Rough figures, taken from calculations and perturbed at random

approximate HSE06 run on ferroelectric orthorhombic HfO2, Zr_Hf-F_O pair finished: pair binding energy (isolated defects minus complex) for Fermi level at the host's own trapped hole's level = -0.09 eV
approximate HSE06 run on SnO2 [P42/mnm], Cl interstitial migration, rutile, q=+1 finished: migration barrier height along [0 0 1] = 0.38 eV
approximate HSE06 run on alpha-Al2O3, N_O-Mg_Al pair finished: E_CBM - E(+2/+1) = 6.33 eV
approximate HSE06 run on monoclinic ZrO2 [P21/c], Ca on Zr's site next to Sr on Zr's site finished: pair binding energy (isolated defects minus complex) for (Ca_Zr-Sr_Zr)^-4 from Ca_Zr^-2 + Sr_Zr^-2 = -0.8 eV